Approximate values from a learned model for materials that may not exist (not calculations).

With ML-DFT (r2SCAN), we obtain for LuWO4Br (C2/m) a vib. free energy (1000 K) of -301 meV/atom.

Calculations on Ra3V4O13 (C2/c, no. 15) with ML-DFT (r2SCAN) yield a vib. free energy (1000 K) of -277 meV/atom.

With ML-DFT (r2SCAN), we obtain for SmCrS3 (Pnma, no. 62) a vib. free energy (1000 K) of -324 meV/atom.

With ML-DFT (r2SCAN), we obtain for TlTaF6 (P-1) a vib. free energy (1000 K) of -375 meV/atom.

With ML-r²SCAN+U, we obtain for CsLa3B8O20 (P21/c, no. 14) a vib. free energy (1000 K) of -137 meV/atom.

Calculations on CuMn3O7 (R-3, no. 148) with ML-r²SCAN+U yield a vib. free energy (1000 K) of -158 meV/atom.

With ML-DFT (r2SCAN), we obtain for Zr3Rh (Cmcm, no. 63) a vib. free energy (1000 K) of -449 meV/atom.

With ML-DFT (r2SCAN), we obtain for Sr6ScAl(YO3)6 (R-3) a vib. free energy (1000 K) of -259 meV/atom.